Learned estimates of DFT results for materials that may not exist (not simulated directly).

Ba4Lu2O9 in P-1, #2 | ML-DFT (r2SCAN) | shear modulus 45.1 GPa
orthorhombic Ba2PdF6(100) covered by P-AuBr(001) | ML-r2SCAN+rVV10 with HSE06 band edges | valence offset (film less substrate) 1.59 eV